## Mg2CdZn2Te5 (I-4m2), Li on Mg's site
ML-hybrid DFT (HSE06) results
remark: further charges may be stable
transition level above valence band (0/-1): 0.14 eV

## Ca2Ge (Pnma, orthorhombic), Vac(Ca) defect
ML-r²SCAN with HSE06 band edges results
remark: further charges may be stable
transition level above valence band (0/-1): 0.00 eV